Surrogate-model predictions

Compound	Space group	System	Functional	Result
polar orthorhombic HfO2	-	W-on-Hf substitution with Mg substituting for Hf as its nearest neighbour	ML-predicted HSE06	association energy for Mg_Hf(0) + W_Hf(+2) → Mg_Hf–W_Hf(+2) 0.52 eV
CaF2	Fm-3m	Cr atom at an interstitial site beside a vacant Ca site	estimated HSE06	binding energy (positive if they attract) (v_Ca(-2) + Cr_i(0) → v_Ca–Cr_i(-2)) 0.63 eV
β-Ga2O3	C2/m	complex of Nb at a Ga site and an extra, interstitial C atom	ML-estimated HSE06	reaction energy gain for Nb_Ga(+2) + C_i(+1) → Nb_Ga–C_i(+3) -0.79 eV
cubic In2O3	-	nearest-neighbour pair of the Cl_O substitutional defect and the B_In substitutional defect	ML-predicted HSE06	binding energy with the Fermi level at mid-gap 0.91 eV
BN	F-43m	Li on B's site next to O on N's site	ML-HSE06	pair binding energy for a Fermi level at mid-gap 3.14 eV
sapphire (Al2O3)	-	one As atom in place of a host O atom immediately neighbouring a vacancy on the Al sublattice	ML-estimated HSE06	binding energy (positive if they attract) (As_O(+3) + v_Al(+1) → As_O–v_Al(+4)) 7.77 eV
hexagonal La2O3	-	interstitial Mn next to a N_i interstitial	estimated HSE06	binding energy (positive if they attract) (Mn_i(+3) + N_i(+2) → Mn_i–N_i(+5)) -0.38 eV
zinc-blende GaP	F-43m	O_P-Li_i complex	ML-HSE06	binding energy for all-neutral constituents 1.79 eV